According to ML-r2SCAN, a neutral Sc monovacancy (V(Sc)) in scandium aluminum nitride (Sc₂AlN) (C2/c, No. 15) (Sc-rich growth conditions) has an energy of formation of 3.28 eV.
According to ML-r2SCAN, calcium cadmium scandium sulfide (Ca₂CdScS₄) (P2/m, No. 10) has an unscreened plasma frequency of 2.80 eV.
At the ML-r2SCAN level, Ba4Sb2O9 (P-1) shows a shear elastic modulus of 33.4 GPa.
According to ML-r2SCAN+rVV10, a Pt(111) coating on rock salt-type ZrN(001) (remark: this method failed a lab check) has a W_sep of 3.94 J m-2.
According to ML-r2SCAN with HSE06 band edges, interstitial Sr (Srᵢ) in strontium hafnium fluoride (SrHfF₆) (Cmme, No. 67) (at the chemical potential limit most favorable to the defect) (remark: further charges may be stable) has a defect formation energy E^f for a mid-gap Fermi level of -0.60 eV.
According to ML-r2SCAN+rVV10 with HSE06 band edges, a Pd₃Sn(111) [Pm3̄m]/BaMg₂Bi₂(0001) [P3̄m1] Schottky contact (remark: this method failed a lab check) has a ΦBn of 0.46 eV.
According to ML-r2SCAN+rVV10, a (112̄0)-oriented Y₃Ta₂B₁₂Mo surface (P6₃mc, No. 186) has a surface energy γ of 2.92 J m-2.
At the ML-r2SCAN level, a dilute Ag impurity in elemental tin (I4₁/amd, No. 141) shows a solution enthalpy referenced to the pure solute element of 0.42 eV.
According to ML-r2SCAN, Sc2PdTe3 (P63/mmc) has an electron-phonon resistivity at 300 K of 95 μΩ·cm.
According to ML-r2SCAN, a-Al₀.₄₄Si₀.₄Ta₀.₁₆O₁.₆₉₇N₀.₁₀₈ (remark: a learned potential made the glass) has a formation energy of -2.86 eV/atom.
According to ML-r2SCAN+rVV10 with HSE06 band edges, a Mo(110) coating on fluorite-type CeO₂(111) has a ΦBn of 0.69 eV.
At the ML-r2SCAN level, a (102̄)-oriented barium monosilicide surface (P2₁/m, No. 11) shows a work function of 1.91 eV.
At the ML-r2SCAN, quasi-harmonic to first order level, SrLaMgPuO6 (Pc) shows a direction-averaged linear expansion coefficient αL(300 K) computed with the r2SCAN functional of 9.8 ppm/K.
At the ML-r2SCAN+U level, the (100) surface of LiNdCoWO6 (P21/m) (from the bulk band edges) (remark: 4f levels left out) shows a valence band maximum below the vacuum level of 5.53 eV.
According to ML-RPBE, the (01-12) surface of Pt8Cu3Sc5 (R-3m) has an adsorption energy of atomic chlorine at the GGA-RPBE level of -1.81 eV.
According to ML-r2SCAN, Nb₃In deposited on AlGaAs₂(110) has an interface energy E_int of 0.64 J m-2.